# Values estimated by a neural network

According to ML-r2SCAN with HSE06 band edges, Hf2Si on AlGaN2(0001) (remark: this method failed a lab check) has a φBn of 0.78 eV.

At the ML-HSE06, on the structure from r2SCAN+rVV10 level, Hf6SnGe2Pb9Se27 (space group P1) shows an ε∞ (HSE06) of 9.6.